{"formula": "hexagonal Ni3 Sc2 Zn1", "sg": "P63/mmc", "xc": "ML-DFT (r2SCAN)", "lowest plasmon excitation energy [eV]": 13}
{"formula": "orthorhombic Ca2 Pt5 Si4", "sg": "Fmmm", "xc": "ML-DFT (r2SCAN)", "lowest plasmon excitation energy [eV]": 17}